Surrogate-model predictions

Calculations on CuAu(101)/La2SiO5(100) (X1 oxyorthosilicate type) with ML-r2SCAN+rVV10 (remark: this method failed a lab check: a work of adhesion's change between two substrates) yield a work of separation of 0.92 J/m².
With ML-r2SCAN+rVV10, we obtain for HgIn(10-14) [R-3m] on Ti8C5(01-15) [R-3m] a work of separation of 2.3 J/m².
With ML-r2SCAN+rVV10, we obtain for SiTe2(0001) [P-3m1] on Cu3Sn(001) [Pmmn] a work of separation of 0.84 J/m².
With ML-r2SCAN+rVV10, we obtain for NbGa3(001) [I4/mmm] on Fe(110) [Im-3m] a work of separation of 3.77 J/m².
Calculations on KAuO2(010) [Pmmm] on TiNiSn(110) [F-43m] with ML-r2SCAN+rVV10 yield a work of separation of 0.35 J/m².
Calculations on I4/m Zr5Te4(110) on Fm-3m LiI(100) with ML-r2SCAN+rVV10 (remark: this method failed a lab check: work of separation) yield a work of separation of 0.42 J/m².
With ML-r2SCAN+rVV10, we obtain for NbPd3(001) [I4/mmm] on Ca4P2O(001) [I4/mmm] (remark: this method failed a lab check: work of separation) a work of separation of 1.71 J/m².
With ML-r2SCAN+rVV10, we obtain for HfO2(100) [Pca21] on Sr2GeSe4(100) [Ama2] a work of separation of 0.45 J/m².
With ML-r2SCAN+rVV10, we obtain for TiB2(10-11) [P6/mmm] on ZnO(10-10) [P63mc] (remark: this method failed a lab check: work of separation) a work of separation of 2.06 J/m².
With ML-r2SCAN+rVV10, we obtain for Nb(100) [Im-3m] on Cu2SnTe3(010) [Imm2] a work of separation of 2.94 J/m².
Calculations on MoO3(100) [Pnma] on CaCN2(01-12) [R-3m] with ML-r2SCAN+rVV10 yield a work of separation of 0.49 J/m².
Calculations on Pnma LaLuO3(100) on Fd-3m ZnGa2O4(110) with ML-r2SCAN+rVV10 yield a work of separation of 2.52 J/m².
Calculations on P63/mmc Ti3Al(0001) on P21/m ZrTe3(001) with ML-r2SCAN+rVV10 yield a work of separation of 1.86 J/m².
With ML-r2SCAN+rVV10, we obtain for Ag(111) [Fm-3m] on SrO(100) [Fm-3m] (remark: this method failed a lab check: work of separation) a work of separation of 0.72 J/m².
Calculations on Cu3Ge(001) [Pmmn] on SrZrO3(100) [Pm-3m] with ML-r2SCAN+rVV10 (remark: this method failed a lab check: work of separation) yield a work of separation of 1.33 J/m².
Calculations on Pt3Si(11-1) [C2/m] on SnNb2O6(100) [C2/c] with ML-r2SCAN+rVV10 (remark: this method failed a lab check: work of separation) yield a work of separation of 1.25 J/m².